At the ML-r2SCAN meta-GGA level, Sr4Cu2Al2O9 (Fmmm) shows a vibrational free energy (1000 K) of -246 meV/atom.

According to ML-r2SCAN+U, cesium nickel oxide (CsNi2O6) (Fd-3m) has a vibrational free energy (1000 K) of -221 meV/atom.